crystal, space group, functional, result
Na2LiTaTe4, C2/m, ML-r2SCAN+rVV10, hole effective mass m_p* 0.6 m_e
TiSiB4N6, I-4, ML-r2SCAN, hole effective mass m_p* 2.2 m_e
magnesium hexafluorozirconate, P-1, ML-r2SCAN, hole effective mass m_p* 9 m_e
Ga4Se3, Pnnm, ML-r2SCAN+rVV10, hole effective mass m_p* 0.4 m_e
TiNH, Pnma, "ML-HSE06 with spin-orbit coupling where it matters, averaged at 300 K, over all directions", direction-averaged hole mass from HSE06 0.4 m_e
SrLa2SnO6, R-3, ML-r2SCAN, hole effective mass m_p* 1.9 m_e
KBiVCl6, P-31c, ML-r2SCAN+U+rVV10, hole effective mass m_p* 40 m_e
Li3Tl(NO3)4, R32, ML-r2SCAN, hole effective mass m_p* 9 m_e
Na2SrZn2O4, C2/m, ML-r2SCAN, hole effective mass m_p* 2.8 m_e
Sn3Ge19Si4, P1, ML-r2SCAN+rVV10, hole effective mass m_p* 0.25 m_e
CuNi30ZnO32, P4/mmm, ML-r2SCAN, hole effective mass m_p* 4 m_e
Ca2Zr3GeS4O6, P21/c, ML-r2SCAN, hole effective mass m_p* 1.4 m_e